These calculated values have been blurred a little, so none is exact

- monoclinic HfO2 [P21/c], S_O substitutional defect as a nearest neighbour of the S_O substitutional defect: approximate HSE06 (remark: the host may rearrange around S_O–S_O(+8); S_O–S_O(+8) may not be converged; a level of S_O–S_O may be missing) energy lowering upon pairing, S_O(+4) + S_O(+4) → S_O–S_O(+8) -1.77 eV
- wurtzite AlN, Ga on Al's site next to interstitial N: approximate HSE06 defect-pair binding energy for Ga_Al(0) + N_i(-3) → Ga_Al–N_i(-3) -0.58 eV
- monoclinic ZrO2 [P21/c], first-neighbour pair formed by a single Hf atom replacing Zr and N substituting for O: approximate HSE06 (remark: Hf_Zr–N_O(+5) may not be converged) binding energy (attraction positive) for Hf_Zr(0) + N_O(+5) → Hf_Zr–N_O(+5) -0.26 eV
- HfZrO4 [Pc], first-neighbour pair formed by a single N atom replacing O and the Mg_Hf substitutional defect, an ordered alloy: approximate HSE06 pair binding energy (Mg_Hf(-2) + N_O(+1) → Mg_Hf–N_O(-1)) 0.73 eV
- zinc-blende ZnSe, nearest-neighbor pair of a hydrogen atom at an interstitial site and lithium in place of one zinc atom: approximate HSE06 binding energy (positive if they attract) (Li_Zn(-1) + H_i(-1) → Li_Zn–H_i(-2)) -0.75 eV
- diamond cubic Si [Fd-3m], nearest-neighbour pair of Se on the Si sublattice and the V_Si defect: approximate HSE06 (remark: the host may rearrange around v_Si(-2)) equilibrium binding energy at the conduction band's bottom 2.68 eV
- α-Al2O3, Cl on O's site next to a vacancy of Al: approximate HSE06 (remark: Cl_O–v_Al can rearrange into a lower defect; v_Al can rearrange into a lower defect) binding energy (positive if they attract) (Cl_O(+1) + v_Al(0) → Cl_O–v_Al(+1)) 3.26 eV
- hafnon, HfSiO4, V_O defect adjacent to the V_Hf defect: approximate HSE06 (remark: v_Hf(-4) may not be converged) binding energy (positive if they attract) (v_Hf(-4) + v_O(+2) → v_Hf–v_O(-2)) 3.98 eV